Ra2AsH [R-3m] / ML-r2SCAN+rVV10 / me*: 0.41 m_e
tetragonal Zr2Ni2InBi [I-42d] / ML-r2SCAN+rVV10 / me*: 0.66 m_e
Ga3AlSb4 [P-1] / ML-r2SCAN+rVV10 / me*: 0.121 m_e
triclinic C12H26Cl4N2O2Pt [P-1] / ML-r2SCAN+rVV10 / me*: 6.1 m_e